Surrogate-model predictions

Task: estimate the ML-estimated HSE06 result for the nearest-neighbour configuration of Al on the In sublattice and the N_i defect in bixbyite In2O3 (space group Ia-3).
Answer: binding energy (positive if they attract) (Al_In(0) + N_i(0) → Al_In–N_i(0)) 0.55 eV

Q: What does surrogate HSE06 give for one Si atom in place of a host Ge atom and a single Fe interstitial on neighbouring sites in quartz-type GeO2?
A: The complex binding energy for total charge +1 is -0.04 eV.

Q: What does surrogate HSE06 give for F on As's site next to W on Ga's site in zinc-blende GaAs?
A: The binding energy (positive if they attract) (F_As(0) + W_Ga(+1) → F_As–W_Ga(+1)) is 1.44 eV.

Q: What does ML-estimated HSE06 give for a nearest-neighbor pair of a Si vacancy and a P atom occupying an O site in α-quartz SiO2?
A: The energy released by the reaction P_O(+1) + v_Si(0) → P_O–v_Si(+1) is 8.31 eV.

Task: estimate the estimated HSE06 result for a Ca_Si substitution next to a palladium atom occupying a silicon site in 4H-SiC (space group P63mc) (remark: shallow levels aren't counted).
Answer: CBM-referenced depth of ε(0/-1) 2.11 eV

Task: estimate the estimated HSE06 result for a zinc atom occupying a zirconium site beside a K_Zr substitution in zircon (ZrSiO4).
Answer: binding energy (positive if they attract) (K_Zr(+1) + Zn_Zr(0) → K_Zr–Zn_Zr(+1)) 1.29 eV

Task: estimate the surrogate HSE06 result for Be substituting for Al paired with the Al vacancy in α-Al2O3 (remark: shallow levels aren't counted).
Answer: depth of the 0/-1 level below the CBM 6.63 eV

Q: What does ML-r2SCAN give for migration of interstitial Na in Y2O3 (space group Ia-3) (bixbyite, charge +1)?
A: The hopping barrier for long-range diffusion is 1.42 eV.

Task: estimate the ML-predicted HSE06 result for aluminum at a zirconium site paired with gallium replacing an oxygen atom in monoclinic ZrO2 (space group P21/c).
Answer: reaction energy gain for Al_Zr(-1) + Ga_O(-1) → Al_Zr–Ga_O(-2) 0.92 eV

Task: estimate the ML-estimated HSE06 result for the Cu_i-H_i complex in wurtzite GaN (space group P63mc).
Answer: stabilization energy of the pair in Cu_i(+1) + H_i(+1) → Cu_i–H_i(+2) -0.1 eV

Task: estimate the ML-HSE06 result for a W_Al substitution next to zinc at an aluminum site in wurtzite AlN.
Answer: binding energy associated with W_Al(+1) + Zn_Al(-1) → W_Al–Zn_Al(0) 0.6 eV

Q: What does surrogate HSE06 give for a nearest-neighbor pair of interstitial H and Hf at an O site in monoclinic HfO2 (space group P21/c) (remark: shallow levels aren't counted)?
A: The +3/+1 charge-state transition energy above the VBM is 3.43 eV.